None of the values below was calculated or measured; each is a machine-learned estimate of what the named method would yield. Some random noise has been added.

Next is substitutional Te on the Si site located at the SiGe(110)/PtGa₂ boundary (remark: an idealized interface), where surrogate r²SCAN puts the segregation energy per atom (most stable interface position minus a position inside the semiconductor) at -2.1 eV.
The table lists the surrogate r²SCAN+rVV10 relaxed work of separation (cost per unit area of detaching the film, with the impurity on the more favourable face) for the Ta(110)/B-type pentoxide-structured Nb₂O₅(111) boundary decorated with Al at 4.0 atoms per nm² (remark: this method failed a lab check: a work of adhesion's change between two substrates) as 2.6 J/m2.
Here the attachment energy (one extra neutral interstitial joining a neutral cluster, positive if bound) for the complex formed when a single Mo interstitial joins the Si3V cluster in diamond-cubic Ge (Fd$\bar{3}$m, cubic) is given by surrogate HSE06 as 3.8 eV.
The surrogate HSE06 prediction for the binding energy for neutral defects (energy released on pairing) of the vacancy-tungsten pair (V_Ge–W_i) in diamond-cubic Ge is 2.8 eV.
The predicted binding energy (separated minus paired, all defects neutral) for MoS₂ monolayer containing the Ga-on-Mo substitution and an added Mn atom on top of the layer as nearest neighbours, using surrogate HSE06, is 3.9 eV.
The surrogate r²SCAN+rVV10 relaxed work of adhesion for the Ag(001)-on-rutile-structured MgF₂(110) interface carrying Cl at 0.50 monolayer coverage (remark: this method failed a lab check: a work of adhesion's change between two substrates) is about 0.3 J/m2.
Based on surrogate r²SCAN, the best-site segregation energy (interface minus semiconductor interior) for the S_Si substitutional defect sitting between the TiB film and the Si(100) surface (remark: an idealized interface) is estimated at -2.6 eV.
Surrogate HSE06 predicts the binding energy for neutral pair from neutral constituents (energy cost of separating the pair) for Li on W's site next to interstitial H in 2H-WSe2 (P63/mmc) to be about 1.7 eV.
